Estimates for ideal, clean interfaces

niobium nitride (100) [Fm-3m]/BaNb4O6(001) [P4/mmm] by ML-estimated r2SCAN+rVV10 -> work of interfacial separation 1.28 J/m2
molybdenum phosphide (0001) [P-6m2]/calcium orthostannate (010) [Pbam] by ML-estimated r2SCAN+rVV10 (remark: this method failed a lab check: work of separation) -> work of interfacial separation 3.65 J/m2
terbium arsenide (100) [Fm-3m]/Ba2ZrO4(001) [I4/mmm] by ML-estimated r2SCAN+rVV10 (remark: this method failed a lab check: work of separation) -> work of interfacial separation 1.09 J/m2
P-3m1 Sb2Te(0001) on I41/amd Mo2N(101) by ML-estimated r2SCAN+rVV10 -> work of interfacial separation 2.78 J/m2